# Predictions of a model fitted to DFT for materials that may not exist

Crystal & Space group & Case & Functional & Remark & Result \\
\hline
CsFe₃P₂Ir₂₃ & Cmm2 & - & ML-DFT-r2SCAN & - & Debye temp. (from avg. phonon frequency) 306 K \\
Hg₂SnSiP₄ & I4̄ & Si_Sn defect, in the growth that favours it most & ML-r2SCAN with HSE06 band edges & further charges may be stable & defect formation energy of the 0 charge state for EF at the valence band edge 0.10 eV \\